Estimates for ideal, clean interfaces

Pb(111)/orthorhombic perovskite-type LaScO3(001) stack by estimated r2SCAN+rVV10 (remark: this method failed a lab check: a work of adhesion's change between two substrates) -> work of separation 0.59 J/m²
La(001)/ZrO2-terminated cubic perovskite-type BaZrO3(001) stack by estimated r2SCAN+rVV10 (remark: this method failed a lab check: a work of adhesion's change between two substrates) -> work of separation 1.67 J/m²
L12 ScRh3(100) on an orthorhombic Sr2In2O5(100) substrate by estimated r2SCAN+rVV10 (remark: this method failed a lab check: work of separation) -> work of separation 2.82 J/m²
Ce(111)/GeO2(100) (rutile type) stack by estimated r2SCAN+rVV10 (remark: this method failed a lab check: a work of adhesion's change between two substrates) -> work of separation 4.07 J/m²